Task: estimate the ML-DFT-r2SCAN result for a (100)-oriented surface of SnAuSc in F-43m (from the bulk band edges).
Answer: ionization energy 4.02 eV

Q: What does ML-DFT-HSE06 give for a (001)-oriented surface of SrCO3·H2O in Cmcm (from the bulk band edges)?
A: The ionization energy is 7.37 eV.

Q: What does ML-DFT-r2SCAN give for a (111)-oriented surface of Cs2CuCoC6N6 in Fm-3m (from the bulk band edges)?
A: The ionization energy is 6.08 eV.

Task: estimate the ML-r2SCAN+rVV10 result for the (010) surface of Rb2SnCl6 in P21/c (from the bulk band edges).
Answer: ionization energy 7.76 eV

Q: What does ML-DFT-r2SCAN give for a (110)-oriented surface of Sb3NbO7 in P-1 (from the bulk band edges)?
A: The ionization energy is 5.28 eV.

Task: estimate the ML-DFT-HSE06 result for a (001)-oriented surface of Y10O19 in P42/n (from the bulk band edges).
Answer: ionization energy 6.81 eV

Task: estimate the ML-DFT-HSE06 result for a (100)-oriented surface of SrGeO2 in P21/m (from the bulk band edges).
Answer: ionization energy 5.38 eV

Task: estimate the ML-DFT-r2SCAN result for a (311)-oriented surface of LuRbFr2F6 in Fm-3m (from the bulk band edges).
Answer: ionization energy 6.58 eV

Task: estimate the ML-DFT-HSE06 result for a (010)-oriented surface of beryllium imide in Pmn21 (from the bulk band edges).
Answer: ionization energy 5.02 eV

Q: What does ML-DFT-HSE06 give for the (120) surface of Ag2Ta2O3F6 in P212121 (from the bulk band edges)?
A: The ionization energy is 8.22 eV.

Q: What does ML-r2SCAN+U give for a (001)-oriented surface of NiNb2Ba3SO11 in P21 (from the bulk band edges)?
A: The ionization energy is 5.17 eV.

Q: What does ML-DFT-HSE06 give for a (110)-oriented surface of Cr2AgKO7 in Pnma (from the bulk band edges)?
A: The ionization energy is 7.65 eV.